Estimated by a model fitted to DFT

Within surrogate DFT-HSE06, a pair made of carbon substituting for nitrogen and a nickel interstitial in wurtzite AlN [No. 186] (remark: shallow levels aren't counted) is found to have an acceptor level (−1/0) above E_v of 3.51 eV.